| crystal | symmetry | functional | work function [eV] |
|---|---|---|---|
| CrPdPt6(103) surface | P4/mmm, No. 123 | ML-r2SCAN meta-GGA | 5.22 |
| Ta5Mo4(310) surface | I4/mmm, No. 139 | ML-r2SCAN meta-GGA | 4.01 |